According to ML-r2SCAN+rVV10 with HSE06 band edges, orthorhombic Sb2Se3(100) grown on orthorhombic Ta3N5(110) has a valence offset (film less substrate) of 0.47 eV.